Machine-learning estimates, not calculations

Formula, Space group, System, Functional, Remark, Result
polar orthorhombic HfO2, -, lutetium substituting for hafnium next to lutetium on the hafnium site, ML-estimated HSE06, shallow levels aren't counted, 0/-2 charge-state transition energy above the VBM 1.01 eV
α-quartz GeO2, -, Te-on-O substitution paired with an interstitial Ni atom at nearest-neighbour distance, ML-predicted HSE06, shallow levels aren't counted, ε(+4/+2) referenced to the valence band edge 0.4 eV
BN, F-43m, complex of substitutional Zr on the B sublattice and the B vacancy, estimated HSE06, shallow levels aren't counted, (0/-1) level measured from the valence band maximum 2.56 eV
cubic Y2O3, Ia-3, Ca on Y's site next to Ni on Y's site, estimated HSE06, shallow levels aren't counted, 0/-1 thermodynamic level (from VBM) 1.24 eV
hafnon (HfSiO4), -, boron on the silicon site paired with rhenium substituting for hafnium, surrogate HSE06, shallow levels aren't counted, transition level above valence band (-3/-4) 6.85 eV
beta-Ga2O3, C2/m, substitutional N on the O site and one Y atom in place of a host Ga atom side by side, estimated HSE06, shallow levels aren't counted, transition level above valence band (+1/0) 1.77 eV
Si2N2O, Cmc21, nickel replacing a silicon atom next to a Li_i interstitial, ML-HSE06, shallow levels aren't counted, E(-2/-3) − E_VBM 6.08 eV
θ-Al2O3, C2/m, Ag substituting for Al in the first coordination shell of an empty Al lattice site, estimated HSE06, shallow levels aren't counted, thermodynamic charge transition level (-2/-3) from the valence band 2.3 eV
2H-MoS2, P63/mmc, complex of a Se_S substitution and Si in place of one Mo atom, surrogate HSE06, shallow levels aren't counted, transition level above valence band (0/-1) 0.32 eV
cubic diamond (C), -, I-on-C substitution with As on the C sublattice as its nearest neighbour, ML-HSE06, shallow levels aren't counted, transition level above valence band (+2/+1) 2.14 eV
monoclinic ZrO2, P21/c, Ca at a Zr site next to Li substituting for Zr, surrogate HSE06, shallow levels aren't counted, "-3/-5 level, VBM-referenced 2.41 eV"
zinc-blende GaSb, F-43m, titanium atom occupying a gallium site beside an arsenic atom occupying a gallium site, ML-HSE06, shallow levels aren't counted, (+3/+2) level measured from the valence band maximum 0.03 eV